Estimates for ideal, clean interfaces

According to ML-estimated r2SCAN+rVV10, cubic Au(111) grown on rhombohedral NiTiO3(0001) (remark: this method failed a lab check: work of separation) has a W_sep of 1.17 J m⁻².